hexagonal Mg(0001) deposited on orthorhombic BaCO3(100) was studied in ML-r2SCAN+rVV10 with HSE06 band edges (remark: this method failed a lab check), where its electron barrier equals 1.8 eV. Cs5Bi4 [C2/m, #12] was studied in ML-r2SCAN+rVV10, where its formation energy equals -0.5 eV/atom. VBi2SbO8 [Cmmm, #65] was studied in ML-DFT-r2SCAN, where its formation energy equals -1.6 eV/atom. Within ML-DFT-r2SCAN, FrRbHgF4 [R3m, #160] is found to have an electron effective mass of 0.6 m_e.